Surrogate-model predictions

Within estimated r2SCAN+rVV10, Th(111) covered by ThSe(100) is found to have an ideal work of separation of 1.68 J/m2.

Y₃TaO₇(100) covered by YAg(100) was studied in estimated r2SCAN+rVV10 (remark: this method failed a lab check: work of separation), where its ideal work of separation equals 2.15 J/m2.

I4/m Ta4N5(100) on I41/amd Mo2N(001) was studied in estimated r2SCAN+rVV10, where its ideal work of separation equals 2.8 J/m2.

NiSi₂(111) covered by SrHg(111) was studied in estimated r2SCAN+rVV10, where its ideal work of separation equals 1.65 J/m2.

Within estimated r2SCAN+rVV10, Ag(111) in contact with V-terminated V₃Si(001) (remark: this method has passed no lab check, and failed one on pairs that react) is found to have an ideal work of separation of 2.3 J/m2.

Pm-3m Fe4N(100) on Cmce BaSiN2(010) was studied in estimated r2SCAN+rVV10 (remark: this method failed a lab check: work of separation), where its ideal work of separation equals 0.54 J/m2.

SrV₂O₆(100) covered by Fe(110) was studied in estimated r2SCAN+rVV10 (remark: this method failed a lab check: work of separation), where its ideal work of separation equals 0.85 J/m2.

Within estimated r2SCAN+rVV10, Fm-3m ZrC(100) on Fm-3m Li2S(111) (remark: this method failed a lab check: work of separation) is found to have an ideal work of separation of 0.85 J/m2.